Machine-learning estimates, not calculations

## monoclinic ZrO2, C_i interstitial beside Y substituting for Zr
ML-estimated HSE06 results
binding energy (positive if they attract) (Y_Zr(-1) + C_i(0) → Y_Zr–C_i(-1)): 0.27 eV

## 3C-SiC, Br on the Si sublattice paired with the Ga_C substitutional defect at nearest-neighbour distance
ML-estimated HSE06 results
binding energy of the +1 complex: 2.17 eV

## diamond, Mg at a site normally held by C and the Ru_C substitutional defect side by side
estimated HSE06 results
binding energy (Fermi level at mid-gap): 5.43 eV

## AlN (P63mc), -3 state of vacancy-assisted Mo on Al sites (with V_Al), wurtzite
surrogate r2SCAN results
rate-limiting migration barrier: 2.8 eV

## HfZrO4 (Pc), O vacancy paired with the Cu-on-Zr substitution at nearest-neighbour distance, an ordered alloy
ML-predicted HSE06 results
pair binding energy at total charge -5: 0.41 eV

## polar orthorhombic HfO2, nearest-neighbor pair of interstitial F and a C_O substitution
ML-predicted HSE06 results
pair binding energy for a Fermi level at mid-gap: 1.8 eV

## wurtzite GaN, nearest-neighbor pair of P in place of one Ga atom and O replacing a N atom
ML-estimated HSE06 results
pair binding energy for a Fermi level at the valence band's top: -1.45 eV

## silicon, manganese interstitial beside phosphorus substituting for silicon
ML-estimated HSE06 results
remark: shallow levels aren't counted
transition level above valence band (+1/0): 0.87 eV

## α-Al2O3, single C atom replacing O and the Cl interstitial on neighbouring sites
ML-HSE06 results
reaction energy gain for C_O(0) + Cl_i(0) → C_O–Cl_i(0): 2.41 eV

## zinc-blende InP, Ga on P's site next to N on P's site
estimated HSE06 results
binding energy for Ga_P(-1) + N_P(0) → Ga_P–N_P(-1): 0.26 eV

## beta-Si3N4 (P63/m), nearest-neighbour configuration of the P_Si substitutional defect and substitutional Zn on the Si site
ML-HSE06 results
binding energy associated with P_Si(-1) + Zn_Si(-2) → P_Si–Zn_Si(-3): -0.49 eV

## rock-salt MgO, first-neighbour pair formed by K at a site normally held by Mg and an empty O lattice site
ML-HSE06 results
binding energy at E_F = the valence band's top: 1.11 eV

## BN (F-43m), 1NN complex of a single Ti atom replacing B with one O atom in place of a host N atom
ML-HSE06 results
equilibrium binding energy at the conduction band's bottom: 2.56 eV

## crystalline InGaZnO4, with Ga and Zn ordered in rows, V_In-Be_i pair
surrogate HSE06 results
binding energy associated with v_In(-2) + Be_i(+2) → v_In–Be_i(0): 3.78 eV

## tetragonal SrTiO3 (I4/mcm), Fe_Ti-P_Ti pair
ML-HSE06 results
energy lowering upon pairing, Fe_Ti(+1) + P_Ti(+1) + h⁺ → Fe_Ti–P_Ti(+3): 0.08 eV

## rutile SnO2, Be_Sn substitution next to N at an O site
estimated HSE06 results
remark: shallow levels aren't counted
transition level above valence band (+2/+1): 1.63 eV